# Estimates from a network trained on simulations for known or invented materials (not calculations)

Within ML-DFT (r2SCAN), Mo₃Ge in #133 is found to have a formation enthalpy of -0.1 eV atom⁻¹.

Within ML-r²SCAN+rVV10, VCs₃Se₄ in #121 is found to have a formation enthalpy of -1.3 eV atom⁻¹.

Ti4GaC2P in P-6m2 was studied in ML-DFT (r2SCAN), where its formation enthalpy equals -1.0 eV atom⁻¹.

RuLa₂NaO₆ in #2 was studied in ML-DFT (r2SCAN), where its formation enthalpy equals -2.6 eV atom⁻¹.